According to ML-r2SCAN meta-GGA, LaAg6Si2 in P4/mmm has a formation enthalpy of -0.24 eV atom⁻¹. According to ML-r2SCAN with HSE06's shift, amorphous Al47Si35Na18 oxide (remark: a learned potential made the glass; this method failed a lab check) has a predicted Tauc optical gap of 5.97 eV. At the ML-r2SCAN meta-GGA level, Zr20Hf5N11 in P-62m shows a predicted electronic band gap of 0.00 eV. According to ML-r2SCAN meta-GGA, a neutral Zn vacancy defect (VZn) in Zn2Rh3La in Imma (under zinc-rich conditions) has an E_form of 2.10 eV. According to ML-r2SCAN+rVV10, melt-quenched amorphous 48.5TiO2–21.2La2O3–30.3SnO2 (mol%) (remark: a learned potential made the glass) has a Young's modulus of 102 GPa. According to ML-r2SCAN meta-GGA, melt-quenched amorphous As48Sb21Te31 (remark: a learned potential made the glass) has an ε(0) of 31.7. At the ML-HSE06 with spin-orbit coupling level, Sn3Sr2O8 in C2/m shows a predicted electronic band gap of 4.07 eV. According to ML-r2SCAN+rVV10 with HSE06 band edges, P63/mmc BN(0001) on R-3c Al2O3(01-12), fit 2 has a valence band lineup (film measured from the substrate) of 1.28 eV. According to ML-r2SCAN meta-GGA, the (100) surface of YThRe6O6 in Cmcm has a surface energy σ of 1.44 J m-2. According to ML-r2SCAN+rVV10 on a learned potential's paths, O migration by the vacancy mechanism in ScAs3O6 in R-3m (charge: -2, path: the easiest) has a migration energy barrier of 0.67 eV. At the ML-r2SCAN meta-GGA level, melt-quenched amorphous Al0.49Ba0.22Si0.2Hf0.09O0.833N0.468 (remark: a learned potential made the glass) shows an ε(0) of 11.2. According to ML-HSE06 + spin-orbit coupling, the AlAs/Zn0.5625Cd0.4375S0.9375Te0.0625 interface (substrate: GaAs(001)) (remark: this method failed a lab check) has a conduction band lineup (second layer measured from the first layer) of -0.49 eV. According to ML-r2SCAN+U, Ca4P2O9 in P21/m has a compression modulus of 87 GPa. At the ML-r2SCAN+rVV10 level, CuLa4I5 in C2/m shows a predicted electronic band gap of 0.00 eV. According to ML-r2SCAN+rVV10 with HSE06 band edges, a film of cubic LiCl(100) on orthorhombic SrZrO3(010) has a valence band lineup (film measured from the substrate) of -0.34 eV. According to ML-r2SCAN+rVV10, InAg2GeSe4 in Pmn21 has a free-carrier plasma frequency of 2.42 eV.